Surrogate-model predictions

According to ML-predicted r2SCAN+rVV10, an orthorhombic CaAg(001)/fcc Rh(110) stack has a work of separation of 3.13 J/m².

At the ML-predicted r2SCAN+rVV10 level, a zinc-blende BeTe(111)A/cubic GaAs(111)A stack shows a work of separation of 1.21 J/m².

At the ML-predicted r2SCAN+rVV10 level, R-3m PdCoO2(0001) on P-62m Pd2Ge(11-21) shows a work of separation of 4.12 J/m².

At the ML-predicted r2SCAN+rVV10 level, an antiperovskite Ti$_{3}$InN(111)/trigonal CaI$_{2}$(0001) stack (remark: this method failed a lab check: work of separation) shows a work of separation of 0.29 J/m².

At the ML-predicted r2SCAN+rVV10 level, a hexagonal Al$_{5}$C$_{3}$N(0001)/SiO$_{2}$(101) (P4$_{1}$2$_{1}$2) stack shows a work of separation of 1.6 J/m².

At the ML-predicted r2SCAN+rVV10 level, a tetragonal ZrH$_{2}$(112)/CsCl-type HoHg(110) stack shows a work of separation of 2.11 J/m².

According to ML-predicted r2SCAN+rVV10, a cubic TbHg(100)/hexagonal Li$_{3}$P(0001) stack (remark: this method failed a lab check: work of separation) has a work of separation of 1.31 J/m².

At the ML-predicted r2SCAN+rVV10 level, a β′-TaRu(110)/cubic PbSe(100) stack (remark: this method failed a lab check: work of separation) shows a work of separation of 2.14 J/m².

According to ML-predicted r2SCAN+rVV10, P-3m1 Ni2In3(01-11) on Cmc21 Cs2Se3(110) (remark: this method failed a lab check: work of separation) has a work of separation of 0.61 J/m².

According to ML-predicted r2SCAN+rVV10, an orthorhombic Ag$_{3}$PS$_{4}$(100)/tetragonal SnO$_{2}$(100) stack has a work of separation of 0.43 J/m².

According to ML-predicted r2SCAN+rVV10, K(110)/KCl(001) (rock salt structure) (remark: this method failed a lab check: a work of adhesion's change between two substrates) has a work of separation of 0.21 J/m².

According to ML-predicted r2SCAN+rVV10, an orthorhombic HfSi$_{2}$(010)/hexagonal Co(10$\bar{1}$0) stack has a work of separation of 4.98 J/m².

According to ML-predicted r2SCAN+rVV10, Co(0001) on AlPO4(10−12) (berlinite structure) (remark: this method failed a lab check: a work of adhesion's change between two substrates) has a work of separation of 1.14 J/m².

According to ML-predicted r2SCAN+rVV10, an α-Ti$_{3}$SiC$_{2}$(0001)/orthorhombic ScGe(001) stack has a work of separation of 3.06 J/m².

According to ML-predicted r2SCAN+rVV10, a trigonal V$_{6}$C$_{5}$(0001)/rock-salt InTe(111) stack has a work of separation of 1.78 J/m².

According to ML-predicted r2SCAN+rVV10, an α-Ga(111)/hcp Os(10$\bar{1}$1) stack has a work of separation of 4.15 J/m².

At the ML-predicted r2SCAN+rVV10 level, a tetragonal CuMnAs(001)/orthorhombic MgSiN$_{2}$(100) stack (remark: this method failed a lab check: work of separation) shows a work of separation of 1.98 J/m².

According to ML-predicted r2SCAN+rVV10, P-421c Pd4S(100) on Pnma PtGe(001) has a work of separation of 3.28 J/m².

At the ML-predicted r2SCAN+rVV10 level, a tetragonal FePt(101)/fluorite CaF$_{2}$(110) stack (remark: this method failed a lab check: work of separation) shows a work of separation of 0.64 J/m².

At the ML-predicted r2SCAN+rVV10 level, Im-3m Ta(110) on Pnnm In4Te3(010) (remark: this method failed a lab check: work of separation) shows a work of separation of 1.17 J/m².

At the ML-predicted r2SCAN+rVV10 level, a hexagonal MoN(11$\bar{2}$0)/tetragonal Ga$_{2}$AsP(100) [zincblende (110)] stack (remark: this method failed a lab check: work of separation) shows a work of separation of 1.88 J/m².

At the ML-predicted r2SCAN+rVV10 level, P42/mnm RuO2(101) on Fm-3m ErSb(100) shows a work of separation of 1.96 J/m².

At the ML-predicted r2SCAN+rVV10 level, Pt(001)/B-terminated ZrB$_{2}$(0001) (aluminium diboride structure) (remark: this method has passed no lab check, and failed one on pairs that react) shows a work of separation of 5.03 J/m².

At the ML-predicted r2SCAN+rVV10 level, an orthorhombic LaInO$_{3}$(001)/tetragonal CuInS$_{2}$(101) stack shows a work of separation of 1.33 J/m².

At the ML-predicted r2SCAN+rVV10 level, a C15 PrMg$_{2}$(110)/cubic C(110) stack (remark: this method failed a lab check: work of separation) shows a work of separation of 3.55 J/m².

At the ML-predicted r2SCAN+rVV10 level, a cubic SrTl(111)/cubic Co$_{2}$MnSi(111) stack shows a work of separation of 2.48 J/m².

According to ML-predicted r2SCAN+rVV10, a rhombohedral BaGeF$_{6}$(11$\bar{2}$0)/orthorhombic CaBr$_{2}$(100) stack has a work of separation of 0.37 J/m².

At the ML-predicted r2SCAN+rVV10 level, a monoclinic Ta$_{6}$S(10$\bar{1}$)/c-BN(110) stack (remark: this method failed a lab check: work of separation) shows a work of separation of 2.13 J/m².

At the ML-predicted r2SCAN+rVV10 level, a cubic TiW(111) [bcc (111)]/cubic AlP(111)B stack (remark: this method failed a lab check: work of separation) shows a work of separation of 3.6 J/m².

At the ML-predicted r2SCAN+rVV10 level, Ru(0001) on Ni2Si(101) (Co2Si structure) (remark: this method has passed no lab check, and failed one on pairs that react) shows a work of separation of 4.78 J/m².

According to ML-predicted r2SCAN+rVV10, a tetragonal YSi$_{2}$(001)/spinel ZnCr$_{2}$O$_{4}$(110) stack (remark: this method failed a lab check: work of separation) has a work of separation of 1.73 J/m².

According to ML-predicted r2SCAN+rVV10, Pm-3n Nb3Te(111) on Pm-3m PrHg(100) has a work of separation of 2.75 J/m².